# A fitted model's guesses for possibly hypothetical materials

Compound, Symmetry, Functional, Remark, Predicted direct band gap [eV]
monoclinic BiMg9In15Sn7Sb32, "Cm, no. 8", ML-HSE06, -, 0.66
monoclinic Sr2Ti3O8, "C2/m, no. 12", ML-r2SCANh, -, 4.42
orthorhombic Sn2SiS6, "Fmm2, no. 42", ML-HSE06, -, 3.02
C4H12CoO9, Cc, ML-HSE06, -, 4.65
triclinic Th2Fe3Ti(PO4)6, "P1, no. 1", ML-HSE06, -, 2.00
triclinic Na5YTl3In3Se9O4, "P-1, no. 2", ML-HSE06, -, 1.78
orthorhombic ReCdAs4, "F222, no. 22", ML-r2SCANh, -, 1.08
PbLaF7, P21, ML-HSE06, -, 5.33
C8H12F6N4O6S2Zn, P-1, ML-r2SCAN+rVV10, -, 5.25
Y2TiMoO8, C2/c, ML-HSE06, -, 4.01
tetragonal Ba2CoNbO6, "I4/mmm, no. 139", ML-r²SCAN, -, 1.00
triclinic NdCr19O48, "P1, no. 1", ML-r2SCAN+U, 4f levels left out, 1.44
triclinic Sr4Sb2O9, "P-1, no. 2", ML-HSE06, -, 4.26
triclinic C22H36MnN6O12, "P-1, no. 2", ML-r2SCAN+rVV10, -, 1.68
monoclinic NpHfS4, "C2/m, no. 12", ML-r2SCAN+rVV10, -, 1.14
orthorhombic LiHgP3O9, "P212121, no. 19", ML-r2SCAN+U, -, 3.77
ClOF, P21/m, ML-r2SCAN+rVV10, -, 2.42
Y3BiIn4Te6Se2, R-3m, ML-r²SCAN, -, 0.63
KCaVO4, C2/m, ML-HSE06, -, 5.34
tetragonal CaAu2O4, "I41/amd, no. 141", ML-HSE06, -, 3.25
YNb7O19, P321, ML-HSE06, -, 3.97
rhombohedral YScZn2P2O2, "R3m, no. 160", ML-HSE06, -, 2.07
triclinic C9H11AlO2Se, "P-1, no. 2", ML-r2SCAN+rVV10, -, 4.00
tetragonal CuAlSnGeCl4, "I-4, no. 82", ML-HSE06, -, 2.51